Estimates for ideal, clean interfaces

{"formula": "NdMg₂(110) [Fd3̄m]/TaB₂(101̄1) [P6/mmm] interface", "xc": "ML-r²SCAN+rVV10", "interface separation energy [J/m2]": 2.63}
{"formula": "Ba₃SnO(100) [Pm3̄m]/ZrCl₂(0001) [R3m] interface", "xc": "ML-r²SCAN+rVV10", "remark": "this method failed a lab check: work of separation", "interface separation energy [J/m2]": 0.63}
{"formula": "P4/nmm LaOF(100) on Cmc21 K2S3(100)", "xc": "ML-r²SCAN+rVV10", "interface separation energy [J/m2]": 0.45}
{"formula": "Ta₂N(101̄0) [P3̄1m]/LaAlO₃(101̄4) [R3̄c] interface", "xc": "ML-r²SCAN+rVV10", "remark": "this method failed a lab check: work of separation", "interface separation energy [J/m2]": 1.9}
{"formula": "Cu₃TaSe₄(110) [P4̄3m]/Rb₂HgO₂(001) [I4/mmm] interface", "xc": "ML-r²SCAN+rVV10", "interface separation energy [J/m2]": 0.22}
{"formula": "Cr(110) [Im3̄m]/PbZrO₃(100) [Pbam] interface", "xc": "ML-r²SCAN+rVV10", "remark": "this method failed a lab check: work of separation", "interface separation energy [J/m2]": 1.02}
{"formula": "PbTiO₃(100) [Pm3̄m]/PbSe(100) [Fm3̄m] interface", "xc": "ML-r²SCAN+rVV10", "interface separation energy [J/m2]": 0.61}
{"formula": "Co₂AlSi₂(011̄1) [P3̄m1]/PbClF(001) [P4/nmm] interface", "xc": "ML-r²SCAN+rVV10", "remark": "this method failed a lab check: work of separation", "interface separation energy [J/m2]": 0.43}